Approximate values: calculated results with some random noise added.

In the approximate HSE06 description of In migration by the interstitial mechanism in Si2N2O (Cmc21, orthorhombic, charge +1), the migration energy (Em) parallel to [0 0 1] is 0.39 eV.
With exchange and correlation described by approximate r2SCAN, the migration energy (Em) for three-dimensional transport for diffusion of interstitial O in zinc telluride (q=-2) is 2.18 eV.
This section concerns diffusion of interstitial O in orthorhombic yttrium trifluoride (Pnma, q=0), whose migration energy (Em) for three-dimensional transport in approximate HSE06 is about 0.6 eV.
For the migration energy (Em) for three-dimensional transport of diffusion of interstitial Br in zinc-blende boron arsenide (F-43m, q=+1), approximate HSE06 yields 1.53 eV.
For diffusion of interstitial Mn in orthorhombic disilicon dinitride oxide (Cmc2_1, q=0, unpaired electrons: 3) (remark: In HSE06 the form with 5 unpaired electrons is 0.12 eV lower, and its own barrier is 0.47 eV), we find the approximate r2SCAN migration energy (Em) parallel to [0 0 1] to be 0.73 eV.
This section concerns V_O-mediated C_O diffusion in monoclinic zirconium dioxide (P2_1/c, q=0), whose migration energy (Em) parallel to [0 1 0] in approximate HSE06 is about 2.41 eV.
The short answer is that the approximate r2SCAN migration energy (Em) parallel to [0 0 1] for diffusion of interstitial Na in rutile germania (P4_2/mnm, q=+1) is about 0.00 eV.
In the approximate HSE06 description of Na migration by the interstitial mechanism in TiO2 (P42/mnm, rutile, charge +1), the migration energy (Em) parallel to [0 0 1] is about 0.4 eV.
